# Machine-learning estimates for known or invented materials

AlCaKH₃N in R3̄; ML-hybrid DFT (HSE06); predicted bandgap energy: 3.8 eV
VSrO₃F in P2₁/m; ML-hybrid DFT (HSE06); predicted bandgap energy: 4.2 eV
spinel In₂MgS₄; ML-HSEsol; predicted bandgap energy: 2.8 eV
SnIn₂Se₃ in P2₁/m; ML-hybrid DFT (HSE06); predicted bandgap energy: 0.7 eV
AlMg₂NaS₄ in I4̄2m; ML-hybrid DFT (HSE06); predicted bandgap energy: 4.5 eV
IrRuCa in Imma; ML-hybrid DFT (HSE06); predicted bandgap energy: 0.0 eV
Cr₃CdTlCs₃Br₁₂ in R3̄; ML-hybrid DFT (HSE06); predicted bandgap energy: 1.1 eV
Rb2Ba2OTe2 in I4/mmm; ML-hybrid DFT (HSE06); predicted bandgap energy: 2.8 eV
Cu2ZnSiSe2S2 in C2; ML-HSE06+D3; predicted bandgap energy: 2.2 eV
YNaCs₂F₆ in Fm3̄m; ML-hybrid DFT (HSE06); predicted bandgap energy: 9.2 eV
Sr₂PbBr₆ in C2/m; ML-hybrid DFT (HSE06); predicted bandgap energy: 4.5 eV
K6BaI8 in Fm-3m; ML-hybrid DFT (HSE06); predicted bandgap energy: 5.0 eV
Cr₂Cu₃O₉ in P2₁/m; ML-hybrid DFT (HSE06); predicted bandgap energy: 2.8 eV
Ga₂SO₆H₂ in C2/c; ML-hybrid DFT (HSE06); predicted bandgap energy: 5.9 eV
Ca₂Si₃O₈ in C2/m; ML-hybrid DFT (HSE06); predicted bandgap energy: 6.5 eV
Hg₄Zn₂Se₃S₃ in P1̄; ML-evGW0; predicted bandgap energy: 1.0 eV
GeSiO3 in P21/c; ML-DD-RSH-CAM with spin-orbit coupling; predicted bandgap energy: 6.1 eV
Na3TaSeS3 in I4mm; ML-hybrid DFT (HSE06); predicted bandgap energy: 3.0 eV
Ce₃N₄ in I4̄3d; ML-G0W0 with spin-orbit coupling; predicted bandgap energy: 1.8 eV
Tb₂CaO₄ in P4₂/mbc; ML-G0W0 with spin-orbit coupling (remark: 4f levels left out); predicted bandgap energy: 5.7 eV
RuTiBiO₆ in P312; ML-hybrid DFT (HSE06); predicted bandgap energy: 1.7 eV
RuSeS in I4̄2m; ML-hybrid DFT (HSE06); predicted bandgap energy: 1.3 eV
HgK₂GeSe₄ in I4̄2m; ML-hybrid DFT (HSE06); predicted bandgap energy: 2.3 eV
GaAl7N8 in Cm; ML-DD-r2SCANH with spin-orbit coupling; predicted bandgap energy: 6.3 eV
Sr3Mg2Zn4O9 in R-3; ML-DD-r2SCANH with spin-orbit coupling; predicted bandgap energy: 5.3 eV
Al9Ag5Sb3Pb3 in Fm-3m; ML-hybrid DFT (HSE06); predicted bandgap energy: 0.0 eV
In3GaSb4 in P-43m; ML-GW (G0W0@HSE06); predicted bandgap energy: 0.4 eV
GaInSr₂O₅ in P6₃/mmc; ML-DD-r2SCANH with spin-orbit coupling; predicted bandgap energy: 4.4 eV
Ta₂NO₆F in Pmn2₁; ML-G0W0 with spin-orbit coupling; predicted bandgap energy: 4.2 eV
C₁₁H₁₅ClN₄O₂ in P1̄; ML-hybrid DFT (HSE06); predicted bandgap energy: 3.7 eV
Zn₃LiRbO₄ in Cm; ML-hybrid DFT (HSE06); predicted bandgap energy: 3.3 eV
GdNaTe₂O₈ in P1̄; ML-hybrid DFT (HSE06); predicted bandgap energy: 3.7 eV